Machine-learning estimates, not calculations

surrogate r²SCAN+rVV10 predicts that a film of hexagonal Ru2B3 (10-12) on hexagonal Sr (10-10) has a work per unit area to separate the interface into two free surfaces of 2.69 J/m2.

surrogate r²SCAN+rVV10 gives a film of rhombohedral Ni3Se2 (11-20) on tetragonal CrO2 (101) a work per unit area to separate the interface into two free surfaces of 2.31 J/m2.